Approximate values from a learned model for real and hypothetical materials (not first-principles results):

When Ca2PN3 (space group Cmc21) is calculated with ML-r2SCAN, the estimated band gap is 3.26 eV.

When C and N on each other's sites in CsOCN (caesium cyanate) (space group Ima2, orthorhombic) (charge: 0) is calculated with ML-r2SCAN, the energy to exchange two nearby atoms is 2.94 eV.

We ran ML-r²SCAN+rVV10 on Rb2SnCl6(110) deposited on GeO2(100) (P4_12_12) (remark: this method failed a lab check) and found that its work of separation is 0.70 J/m².

When R-3m CaCN2(01-12) on R-3m NaTlO2(10-14) is calculated with ML-r²SCAN+rVV10 (remark: this method failed a lab check), the work of separation is 0.69 J/m².

When a Pb(001) coating on B-terminated W2B(001) (CuAl2 structure) is calculated with ML-r²SCAN+rVV10 (remark: this method failed a lab check), the work of separation is 1.41 J/m².

When ZrBa16Te11S2 (space group Pm, monoclinic) is calculated with ML-r²SCAN+rVV10, the estimated band gap is 0.00 eV.

When amorphous Zr68Hf26Si6 oxynitride with 32% N is calculated with ML-r²SCAN+rVV10 (remark: a learned potential made the glass), the density is 6.58 g/cm³.

When a (111)-oriented Cu2GeO4 surface (space group Pbam, orthorhombic) (from the bulk band edges) is calculated with ML-r²SCAN+U, the ionization potential is 6.28 eV.

When the Si(111)–ZrB12 interface, with interfacial As is calculated with ML-r²SCAN with HSE06 band edges (remark: this method failed a lab check), the electron barrier is 0.27 eV.

When Fe5Cu6Ge (space group Immm) is calculated with ML-HSE06, the estimated band gap is 0.00 eV.

When Tl3BO3 (thallium(I) orthoborate) (space group P6_3/m, hexagonal) is calculated with ML-r2SCAN, the mean electron effective mass is 0.41 electron masses.

When Sn2IrGd (space group Immm, orthorhombic) is calculated with ML-r2SCAN, the formation energy is -0.71 eV per atom.